Estimates for ideal, clean interfaces

{"formula": "Cmcm ZrSi2(021) on P4/mmm CuAu(001)", "xc": "ML-r2SCAN+rVV10", "ideal work of separation [J/m²]": 3.2}
{"formula": "orthorhombic TaNi₃ (100)/trigonal BaMg₂Bi₂ (101̄1) stack", "xc": "ML-r2SCAN+rVV10", "remark": "this method failed a lab check: work of separation", "ideal work of separation [J/m²]": 1.7}
{"formula": "cubic AcH₂ (111)/hexagonal TiB₂ (101̄2) stack", "xc": "ML-r2SCAN+rVV10", "ideal work of separation [J/m²]": 1.9}
{"formula": "CaTiO₃ (001)–Ti (0001) interface", "xc": "ML-r2SCAN+rVV10", "remark": "this method failed a lab check: a work of adhesion's change between two substrates", "ideal work of separation [J/m²]": 2.8}
{"formula": "WC-type MoP (101̄0)/hexagonal PtSn (101̄0) stack", "xc": "ML-r2SCAN+rVV10", "ideal work of separation [J/m²]": 1.5}
{"formula": "4H SiC (0001)B/rhombohedral ScCl₃ (0001) stack", "xc": "ML-r2SCAN+rVV10", "ideal work of separation [J/m²]": 0.3}
{"formula": "P42/mnm Bi2MgO6(100) on F-43m ZnSe(110)", "xc": "ML-r2SCAN+rVV10", "ideal work of separation [J/m²]": 1.3}
{"formula": "orthorhombic Nb₅B₆ (010)/tetragonal Ca₄Sb₂O (001) stack", "xc": "ML-r2SCAN+rVV10", "remark": "this method failed a lab check: work of separation", "ideal work of separation [J/m²]": 2}
{"formula": "orthorhombic TiSi (110)/tetragonal ZrAl₃ (001) stack", "xc": "ML-r2SCAN+rVV10", "ideal work of separation [J/m²]": 2.4}
{"formula": "cubic LaSb (100)/rutile IrO₂ (110) stack", "xc": "ML-r2SCAN+rVV10", "ideal work of separation [J/m²]": 2.7}
{"formula": "trigonal Tm₂O₂S (0001)/trigonal MgBe₂N₂ (0001) stack", "xc": "ML-r2SCAN+rVV10", "ideal work of separation [J/m²]": 1.1}
{"formula": "Pm-3m HfRu(110) on Pn-3m SiC2N4(110)", "xc": "ML-r2SCAN+rVV10", "remark": "this method failed a lab check: work of separation", "ideal work of separation [J/m²]": 1.2}
{"formula": "cubic LaN (100)/cubic ScNiBi (110) stack", "xc": "ML-r2SCAN+rVV10", "ideal work of separation [J/m²]": 1.2}
{"formula": "pyrite-type CuS₂ (100)/cubic CuI (100) stack", "xc": "ML-r2SCAN+rVV10", "remark": "this method failed a lab check: work of separation", "ideal work of separation [J/m²]": 0.6}
{"formula": "bcc Cs (100)/cubic La (100) stack", "xc": "ML-r2SCAN+rVV10", "ideal work of separation [J/m²]": 0.4}
{"formula": "antifluorite Rh₂P (110)/cubic ScPt₃ (111) stack", "xc": "ML-r2SCAN+rVV10", "ideal work of separation [J/m²]": 3.3}